Estimates, from a fitted model

The ML-estimated bandgap of Tl$_{1.9}$K$_{0.1}$O$_3$ is roughly 2.27 eV. At room temperature, Mn$_{0.97}$Cr$_{0.03}$ has an ML-estimated resistivity of 104 μΩ cm. Just to confirm, the room-temperature ML-estimated band gap of In6 La2 S15 Zn3 is 2.3 electron volts. The ML-estimated thermal conductivity of Co2 O3 at room temperature is 0.200 W/(cm K).